Machine-learning estimates, not calculations

| Crystal | Method | Remark | Work of separation [J/m²] |
|---|---|---|---|
| Ta(110) on CeO2(111) (fluorite structure) | ML-estimated r2SCAN+rVV10 | this method failed a lab check: a work of adhesion's change between two substrates | 3.17 |
| Bi2Al4O9 (010) on NaMgF3 (001) | ML-estimated r2SCAN+rVV10 | - | 0.32 |
| P-421c Pd4Se(001) on R-3c InF3(10-14) | ML-estimated r2SCAN+rVV10 | this method failed a lab check: work of separation | 1.11 |
| La (001)–B-terminated ZrB2 (0001) (aluminium diboride type) interface | ML-estimated r2SCAN+rVV10 | this method has passed no lab check, and failed one on pairs that react | 4.49 |
| SiS2 (100) on rhombohedral LaAlO3 (0001) | ML-estimated r2SCAN+rVV10 | - | 0.39 |
| TiN(001) on LaGaO3(120) (orthorhombic perovskite structure) | ML-estimated r2SCAN+rVV10 | this method failed a lab check: a work of adhesion's change between two substrates | 1.18 |
| SrNb4O6 (001) on MgBe2N2 (10-11) | ML-estimated r2SCAN+rVV10 | this method failed a lab check: work of separation | 1.14 |
| Fm-3m TbN(100) on I4/mmm Sr4P2O(001) | ML-estimated r2SCAN+rVV10 | - | 0.78 |
| Fm-3m LuS(100) on Pnnm Zr2Se(100) | ML-estimated r2SCAN+rVV10 | - | 1.44 |
| monoclinic MoO2 (100) on SeO2 (100) | ML-estimated r2SCAN+rVV10 | this method failed a lab check: work of separation | 1.05 |
| R-3m NaRhO2(10-14) on P21/c LaVO4(010) | ML-estimated r2SCAN+rVV10 | - | 0.84 |
| Mo2C (111) on NbSb2 (001) | ML-estimated r2SCAN+rVV10 | - | 3.67 |
| RuAl (110) on FeAl3Si2 (001) | ML-estimated r2SCAN+rVV10 | - | 4.02 |
| Fm-3m Cu(110) on I-42d CdSnAs2(101) | ML-estimated r2SCAN+rVV10 | this method failed a lab check: work of separation | 1.64 |
| Sr (10-11) on SmRh (110) | ML-estimated r2SCAN+rVV10 | - | 1.57 |
| Pt2Si (101) on YPO4 (100) | ML-estimated r2SCAN+rVV10 | this method failed a lab check: work of separation | 0.64 |
| Im-3m Mo(110) on C2/m Zn2V2O7(111) | ML-estimated r2SCAN+rVV10 | this method failed a lab check: work of separation | 2.63 |
| Fm-3m VH2(110) on C2/c LaNbO4(110) | ML-estimated r2SCAN+rVV10 | this method failed a lab check: work of separation | 1.14 |
| ZnSe (111)A on Li3Sb (111) | ML-estimated r2SCAN+rVV10 | - | 0.94 |
| Po (100) on SmSI (0001) | ML-estimated r2SCAN+rVV10 | this method failed a lab check: work of separation | 0.25 |
| Ba5Sb4 (100) on GaAs (100) | ML-estimated r2SCAN+rVV10 | - | 1.02 |
| P63/mmc Zr3Al3C5(0001) on P-3m1 CaMg2Sb2(0001) | ML-estimated r2SCAN+rVV10 | this method failed a lab check: work of separation | 1.06 |
| YAg (110) on ScS (100) | ML-estimated r2SCAN+rVV10 | - | 1.17 |
| NiAl (110) on TaN (10-10) (P-6m2) | ML-estimated r2SCAN+rVV10 | - | 1.98 |